Machine-learning estimates, not calculations

Within surrogate r2SCAN+rVV10, Nb(111) [Im3̄m] deposited on CuGaS₂(103) [I4̄2d] (remark: this method failed a lab check: work of separation) is found to have a work per unit area to separate the interface into two free surfaces of 3.2 J/m^2.